Task: estimate the ML-r2SCAN meta-GGA result for Ti2Ge3Bi3Te3Pb2O24 (P3, #143).
Answer: elastic constant (C11) 184 GPa

Task: estimate the ML-r2SCAN meta-GGA result for Nb7Mo (P-6m2, #187).
Answer: elastic constant (C11) 250 GPa

Task: estimate the ML-r2SCAN meta-GGA result for NaCdGaF6 (C2/m, #12).
Answer: elastic constant (C11) 96 GPa

Task: estimate the ML-r2SCAN meta-GGA result for SnTa2O6 (P2/c).
Answer: elastic constant (C11) 180 GPa